Surrogate-model predictions

ML-predicted HSE06 run on monoclinic HfO2, Lu on Hf's site next to interstitial Fe finished: pair binding energy at total charge -3 = -0.14 eV
surrogate HSE06 run on silicon, S_Si substitution next to a Fe_i interstitial finished: association energy for S_Si(+1) + Fe_i(0) → S_Si–Fe_i(+1) = 0.73 eV
ML-estimated r2SCAN run on SiC, Co(i) with charge 0, 4H finished: migration energy = 1.58 eV
estimated HSE06 run on α-quartz SiO2 (space group P3221), substitutional B on the Si site and Br on the O sublattice side by side (remark: shallow levels aren't counted) finished: ε(0/-2) referenced to the valence band edge = 7.12 eV
ML-HSE06 run on bixbyite In2O3, vacancy of O next to interstitial K finished: complex binding energy, v_O(+1) + K_i(+1) + e⁻ → v_O–K_i(+1) = -0.03 eV
ML-predicted HSE06 run on monoclinic ZrO2 (space group P21/c), single Te atom replacing O immediately neighbouring substitutional Al on the Zr site finished: binding energy (Fermi level at the conduction band's bottom) = 1.46 eV
ML-predicted HSE06 run on β-Ga2O3, In_Ga-Nb_Ga pair (remark: shallow levels aren't counted) finished: position of the +1/0 level above the VBM = 3.59 eV